Ba3ScIn3Bi2Te12 (P4/nbm), In vacancy defect (VIn), in the growth limit that most favours this defect by ML-r2SCAN+rVV10 with HSE06 band edges (remark: further charges may be stable) → defect formation energy at mid-gap 1.20 eV
CsTlGe2Te3 (P213), Cs vacancy defect (VCs), in the growth limit that most favours this defect by ML-r2SCAN with HSE06 band edges (remark: further charges may be stable) → defect formation energy at mid-gap 0.26 eV
CdIn4As4S (R3m), interstitial Ag by an ML model of the study of a defect (r2SCAN+rVV10, against HSE06's band edges) (remark: further charges may be stable) → defect formation energy for a midgap Fermi level, minimized over the allowed atomic chemical potentials 0.85 eV
ZnAlSbTe (R3m), Fe on the Zn site (FeZn), in the growth limit that most favours this defect by ML-r2SCAN+rVV10 with HSE06 band edges (remark: further charges may be stable) → defect formation energy at mid-gap 1.06 eV
arsenic(II) sulfide (As4S4) (P21/c), Fe in an interstitial position (Fe_i) by an ML model of the study of a defect (r2SCAN+rVV10, against HSE06's band edges) (remark: further charges may be stable) → defect formation energy for a midgap Fermi level, minimized over the allowed atomic chemical potentials 2.33 eV
bismuth pentafluoride (BiF5) (C2/c), S on the F site (SF), in the growth limit that most favours this defect by ML-r2SCAN+rVV10 with HSE06 band edges (remark: further charges may be stable) → defect formation energy at mid-gap 3.96 eV
AgIn3As2Te2 (Fmm2), native As interstitial (As_i), in the growth limit that most favours this defect by ML-r2SCAN with HSE06 band edges (remark: further charges may be stable) → defect formation energy at mid-gap 2.19 eV
GaIn3Sb4 (P-43m), Cu on the In site (CuIn) by an ML model of the study of a defect (r2SCAN+rVV10, against HSE06's band edges) (remark: further charges may be stable) → defect formation energy for a midgap Fermi level, minimized over the allowed atomic chemical potentials 1.14 eV
titania (TiO2) (Pbca), Mn on the Ti site (MnTi) by an ML model of the study of a defect (r2SCAN, against HSE06's band edges) (remark: further charges may be stable) → defect formation energy for a midgap Fermi level, minimized over the allowed atomic chemical potentials 0.13 eV
InGa4Sb5 (Imm2), Sb-on-In antisite (SbIn), in the growth limit that most favours this defect by ML-r2SCAN+rVV10 with HSE06 band edges (remark: further charges may be stable) → defect formation energy at mid-gap 1.35 eV
MgGeO3 (R-3), Sn on O's site, in the growth that favours it most by ML-r2SCAN with HSE06 band edges (remark: further charges may be stable) → defect formation energy at mid-gap 5.60 eV
Y4C7 (P21/c), Si on the C site (SiC), in the growth limit that most favours this defect by ML-r2SCAN with HSE06 band edges (remark: further charges may be stable) → defect formation energy at mid-gap 1.42 eV